Estimates, from a fitted model

compound | ML-estimated C44 [GPa]
Hg<sub>2</sub>CdCsC<sub>8</sub>F<sub>15</sub> = 5.3
SbO = 27
Al<sub>0.8</sub>Fe<sub>0.03</sub>Co<sub>6.29</sub>W<sub>0.88</sub> = 160
KGe<sub>3</sub> = 17
Mg0.08Fe0.045Zn0.74Al2Co0.135O4 = 140
CaIF = 13
InAsS<sub>4</sub> = 19
Au<sub>0.1</sub>Pt<sub>0.9</sub>Te<sub>2</sub> = 31
CeSb<sub>4</sub>Al<sub>8</sub> = 33
NaH<sub>0.97</sub>Br<sub>0.03</sub> = 19
Al<sub>0.0097</sub>Co<sub>0.01</sub>Ga<sub>0.0003</sub>W<sub>0.98</sub> = 150
EuTe<sub>3</sub>Se<sub>7</sub> = 13
AgLaSe<sub>2</sub> = 24
Cu0.85Mn0.15 = 69
Ni<sub>0.75</sub>Au<sub>0.25</sub> = 90
Nb<sub>2</sub>MnPb<sub>3</sub>O<sub>9</sub> (Pm-3m, No. 221) = 60